Q: What does ML-HSE06 give for Ag16Cd7HfSn8Se8S24 [Cm]?
A: The estimated band gap is 0.97 eV.

Q: What does ML-r2SCAN+rVV10 with HSE06 band edges give for Pm-3m lanthanum tristannide (110) on top of R3m germanium telluride (11-20) (remark: this method failed a lab check)?
A: The electron barrier is 0.45 eV.

Q: What does ML-r2SCAN give for RbKPd4 [F-43m]?
A: The plasma frequency is 3.36 eV.

Task: estimate the ML-r2SCAN with hybrid band edges result for Al<sub>0.9</sub>Sn<sub>0.1</sub>O<sub>1.13</sub>N<sub>0.28</sub> on top of SiGe (remark: a learned potential made the glass; this method failed a lab check).
Answer: electron barrier 0.95 eV

Q: What does ML-r2SCAN give for rhombohedral Cu<sub>3</sub>SeO<sub>3</sub>Cl [#160]?
A: The static dielectric constant is 9.2.

Q: What does ML-r2SCAN+rVV10 give for a-GaSbTe (atomic ratio Ga:Sb:Te = 9:54:37) (remark: a learned potential made the glass)?
A: The density is 5.92 g/cm³.

Task: estimate the ML-r2SCAN+rVV10 with HSE06 band edges result for monolayer SnSe2 on NiAl(110) (remark: this method failed a lab check).
Answer: electron barrier 0.36 eV

Q: What does ML-r2SCAN+rVV10 with HSE06 band edges give for a cerium(111)/zircon-structured yttrium phosphate (100) stack?
A: The electron barrier is 2.57 eV.

Q: What does ML-HSE06 give for Sr5GeP2 [Pnma]?
A: The estimated band gap is 0.87 eV.

Task: estimate the ML-r2SCAN+rVV10 result for a platinum(001)/ilmenite-structured zinc metatitanate (0001) stack (remark: this method failed a lab check).
Answer: work of separation 1.26 J/m²

Q: What does ML-r2SCAN give for Li2HfMn2SnO8 [P-1]?
A: The static dielectric constant is 14.6.

Q: What does ML-r2SCAN with HSE06 band edges give for ScNi<sub>2</sub>Ga/aluminum nitride (10-10) (remark: this method failed a lab check)?
A: The electron barrier is 2.51 eV.